formula & symmetry & case & functional & remark & ε(0/-1) − Ev [eV] \\
\hline
trigonal bismuth indium sulfide Bi₄In₂S₉ & No. 165 & aluminum on the indium site & ML-r2SCAN+rVV10 with HSE06 band edges & further charges may be stable & 1.48 \\